Provenance: each value below was estimated by a machine-learned model emulating the named method, and none was calculated or measured. Some random noise has been added.

For the neutral binding energy (referenced to the two isolated neutral defects, positive if pairing is favoured) of the nearest-neighbour pair of substitutional vanadium on the C site and Cd at a site normally held by C in C (Fd-3m), surrogate HSE06 yields 5.1 eV.
In surrogate HSE06, the pairing energy (isolated neutral defects minus neutral pair, positive if bound) associated with Se on the P sublattice with a single Br atom replacing P as its nearest neighbour in GaP (F-43m) is 0.36 eV.
As for amorphous ErLaO3 on Si(001) with interstitial Hf at the interface (remark: an idealized interface; a learned potential made the glass), the interfacial segregation energy with surrogate r2SCAN comes out at -7.5 eV.
The segregation energy per atom (most stable interface position minus a position inside the semiconductor) that surrogate r2SCAN assigns to a single Ge atom replacing Si in the interfacial region of amorphous TiO2/Si(001) (remark: an idealized interface; a learned potential made the glass) is -0.3 eV.
Evaluating the segregation energy (best interface site versus semiconductor bulk, negative values favour pile-up) for the Sn-on-Si substitution at the interface that SiGe(110) forms with NbGe2 (remark: an idealized interface) with surrogate r2SCAN gives -0.7 eV.
For a single Mg atom replacing Si at the buried interface of PdGa5-covered Si(110) (remark: an idealized interface), surrogate r2SCAN gives the bulk-to-interface transfer energy (dopant energy at the best interface site minus that in the semiconductor) as -2.5 eV.
Question: For wurtzite GaN with an interstitial B atom sitting right next to interstitial Ru, what is the pair stabilization energy (energy saved by combining two neutral defects into a neutral complex) in surrogate HSE06? Answer: 1.7 eV.
Surrogate r2SCAN | the La(111)/Hf-ended aluminium diboride-type HfB2(0001) interface with 3.9 atoms of P per square nanometre (remark: not checked against measurements) | separation energy per unit area (after relaxation, impurity kept on the side that minimizes the energy) | about 3.0 J/m2
Turning to RuAl(110) on orthorhombic perovskite-type SrHfO3(001) with an amount of S equivalent to 0.56 ML where the two meet (remark: not checked against measurements), the surrogate r2SCAN relaxed interfacial work of separation amounts to about 0.2 J/m2.
The surrogate r2SCAN+rVV10 result for the interfacial work of separation (both surfaces relaxed, impurity retained by the one that binds it more strongly) of the Pt(111)/rutile-type RuO2(110) interface after the addition of an amount of H equivalent to 0.42 ML (remark: this method has passed no lab check, and failed one on pairs that react) is 1.5 J/m2.
With exchange and correlation described by surrogate r2SCAN+rVV10, the work of separation after relaxation for a layer of Cr(110) on a substrate of MgO(110) (rock salt structure) with H at a coverage of 0.42 ML sandwiched between them (remark: this method failed a lab check: a work of adhesion's change between two substrates) is about 1.8 J/m2.
Within surrogate r2SCAN, the solute segregation energy (energy with the dopant at its preferred interface site less that with it in the semiconductor) for Zn at an interstitial site located at the Si(111)/Zr boundary (remark: an idealized interface) comes to -2.1 eV.
In this work, the attachment energy (one extra neutral interstitial joining a neutral cluster, positive if bound) for the B_i defect added to a cluster of four In substituted next to a vacancy in Si (Fd-3m) at the surrogate HSE06 level is 1.3 eV.
Modelling a film of Pt(001) on La2SiO5(100) (X1 oxyorthosilicate structure) with 1/2 ML of F at the interface (remark: not checked against measurements) with surrogate r2SCAN, one finds that the interfacial work of separation is 0.9 J/m².
The surrogate HSE06 result for the pair dissociation energy (energy needed to split the neutral pair into isolated neutral defects) of the O-on-Se substitution and a single S adatom side by side in monolayer MoSe2 is 0.2 eV.
